| Compound | Symmetry | Theory | Wavelength (dip in reflectance) [nm] |
|---|---|---|---|
| CaPt2Al | P63/mmc | ML-DFT-r2SCAN | 479 |
| BMgAl₃ | I-4m2 | ML-DFT-r2SCAN | 583 |
| Rh₂Mg₅ | R-3m | ML-DFT-r2SCAN | 458 |
| Ga₆PdFe | P4/mmm | ML-DFT-r2SCAN | 592 |
| Cu₃PtSc₄ | Pmmm | ML-DFT-r2SCAN | 443 |
| Au₅RhRu₃PdV | P4/mmm | ML-DFT-r2SCAN | 485 |
| SnPdMgHf | F-43m | ML-DFT-r2SCAN | 585 |
| Ca3LaSc6Al2 | P-6m2 | ML-DFT-r2SCAN | 512 |
| PtNi₃Zn₄TlTb₅ | Pmma | ML-DFT-r2SCAN | 519 |
| Sn₆Ni₆Ca₅ | Im-3m | ML-DFT-r2SCAN | 462 |
| Ir₈Ti₄HfSc₃ | C2 | ML-DFT-r2SCAN | 467 |
| ZnNi₂Hf | Fm-3m | ML-DFT-r2SCAN | 525 |
| La₇NBr₁₂ | R-3 | ML-DFT-r2SCAN | 513 |
| Mg2Ag3Zn | Cmmm | ML-DFT-r2SCAN | 619 |
| Ca₆Au₃Tb₂ | P-62m | ML-DFT-r2SCAN | 551 |
| Pt₃V₂ | C2/c | ML-DFT-r2SCAN | 601 |